These calculated values have been blurred a little, so none is exact.

Checked the approximate DFT-HSE06 association energy for neutral defects (positive = bound) for the boron-silicon pair (B(Ga)–Si(Ga)) in ZB GaAs and got 0.32 eV.
Note that the approximate DFT-HSE06 association energy for neutral defects (positive = bound) for the fluorine-hafnium pair (F(O)–Hf(In)) in indium gallium zinc oxide (InGaZnO4) (#10, an ordered alloy) is 0.07 eV.
Within the approximate DFT-HSE06 approximation, the association energy for neutral defects (positive = bound) for the fluorine-phosphorus pair (F(O)–P(Si)) in hafnon (HfSiO4) takes the value 3.7 eV.
The table lists the approximate DFT-HSE06 association energy for neutral defects (positive = bound) for the strontium-titanium pair (Sr(Zr)–Ti(Zr)) in monoclinic ZrO2 (#14) (remark: the host may rearrange around Sr_Zr–Ti_Zr(0); the host may rearrange around Sr_Zr(0)) as about 1.12 eV.
Method: approximate DFT-HSE06; property: association energy for neutral defects (positive = bound); structure: a vacancy of O next to a vacancy of O in wurtzite BeO (P63mc); value: about 0.31 eV.
In the case of the sodium-zinc pair (Na(Cu)–Zn(Cu)) in cuprite (Cu2O), the association energy for neutral defects (positive = bound) from approximate DFT-HSE06 is about -0.2 eV.
Note on the lithium-lithium pair (Li(Be)–Li(Be)) in wurtzite BeO (#186): association energy for neutral defects (positive = bound) with approximate DFT-HSE06 is 0.57 eV.
Using approximate DFT-HSE06, we find that the association energy for neutral defects (positive = bound) for the nitrogen-vacancy pair (N(O)–V(Ga)) in β-Ga2O3 (#12) (remark: N_O–v_Ga can rearrange into a lower defect; v_Ga can rearrange into a lower defect) is 2.8 eV.
The entry for the aluminum-strontium pair (Al(La)–Sr(La)) in hexagonal La2O3 records the approximate DFT-HSE06 association energy for neutral defects (positive = bound) as 0.2 eV.
Estimated association energy for neutral defects (positive = bound) for the fluorine-scandium pair (F(O)–Sc(Ti)) in tetragonal SrTiO3 (#140) (remark: sensitive to the host's soft mode; the perfect host can distort, which the reference lacks) (approximate DFT-HSE06): 3.81 eV.
